At the ML-r2SCAN with HSE06 band edges level, Pt₂Si deposited on 4H-SiC(0001̄) (remark: this method failed a lab check) shows a Φ_Bn of 1.2 eV.

According to ML-r2SCAN with HSE06 band edges, BaSi₆ deposited on Si(001), with Se segregation (remark: this method failed a lab check) has a Φ_Bn of 0.5 eV.

At the ML-r2SCAN with HSE06 band edges level, Ni₄B₃ deposited on BAs(001) (remark: this method failed a lab check) shows a Φ_Bn of 1.3 eV.

At the ML-r2SCAN with HSE06 band edges level, ReO₃ deposited on InAlAs₂(110) (remark: this method failed a lab check) shows a Φ_Bn of 1.0 eV.

At the ML-r2SCAN with HSE06 band edges level, WN on BP(001) (remark: this method failed a lab check) shows a Φ_Bn of 1.0 eV.

According to ML-r2SCAN with HSE06 band edges, VSn₂ deposited on c-BN(110) (remark: this method failed a lab check) has a Φ_Bn of 2.6 eV.

According to ML-r2SCAN with HSE06 band edges, V₂C deposited on GaN(101̄0) (remark: this method failed a lab check) has a Φ_Bn of 0.6 eV.

According to ML-r2SCAN with HSE06 band edges, PtCoO₂ deposited on AlGaN₂(0001̄) (remark: this method failed a lab check) has a Φ_Bn of 2.7 eV.

At the ML-r2SCAN with HSE06 band edges level, YH₂ deposited on Si(110), with N segregation (remark: this method failed a lab check) shows a Φ_Bn of 0.3 eV.

According to ML-r2SCAN with HSE06 band edges, Nb₂Se deposited on InGaAs₂(110) (remark: this method failed a lab check) has a Φ_Bn of 0.0 eV.

At the ML-r2SCAN with HSE06 band edges level, HfNi₂Si₂ deposited on InAlP₂(001) (remark: this method failed a lab check) shows a Φ_Bn of 1.1 eV.

At the ML-r2SCAN with HSE06 band edges level, ErSi deposited on 3C-SiC(001) (remark: this method failed a lab check; 4f levels left out) shows a Φ_Bn of 0.5 eV.

At the ML-r2SCAN with HSE06 band edges level, PdSn₄ deposited on AlGaAs₂(001) (remark: this method failed a lab check) shows a Φ_Bn of 1.0 eV.

At the ML-r2SCAN with HSE06 band edges level, Pd₂Si deposited on AlGaN₂(0001) (remark: this method failed a lab check) shows a Φ_Bn of 1.9 eV.

According to ML-r2SCAN with HSE06 band edges, Ta₂AlC deposited on CdSe(0001) (remark: this method failed a lab check) has a Φ_Bn of -0.5 eV.

At the ML-r2SCAN with HSE06 band edges level, LuSi deposited on InAs(110) (remark: this method failed a lab check) shows a Φ_Bn of -0.5 eV.

According to ML-r2SCAN with HSE06 band edges, Fe deposited on F-terminated diamond(001) (remark: this method failed a lab check) has a Φ_Bn of 1.3 eV.

According to ML-r2SCAN with HSE06 band edges, RhSn₂ deposited on Ge(110) (remark: this method failed a lab check) has a Φ_Bn of 0.6 eV.

At the ML-r2SCAN with HSE06 band edges level, CaAg deposited on ZnS(001) (remark: this method failed a lab check) shows a Φ_Bn of 0.6 eV.

According to ML-r2SCAN with HSE06 band edges, Sr deposited on ZnO(101̄0) (remark: this method failed a lab check) has a Φ_Bn of -0.2 eV.

At the ML-r2SCAN with HSE06 band edges level, LaRh₃ deposited on ZnO(0001̄) (remark: this method failed a lab check) shows a Φ_Bn of -0.1 eV.

According to ML-r2SCAN with HSE06 band edges, Cr₃Ge deposited on AlP(001) (remark: this method failed a lab check) has a Φ_Bn of 0.7 eV.

At the ML-r2SCAN with HSE06 band edges level, Ca5Sb3 on Si(111) (remark: this method failed a lab check) shows a Φ_Bn of 0.5 eV.

According to ML-r2SCAN with HSE06 band edges, IrTe₂ deposited on GaN(0001̄) (remark: this method failed a lab check) has a Φ_Bn of 2.3 eV.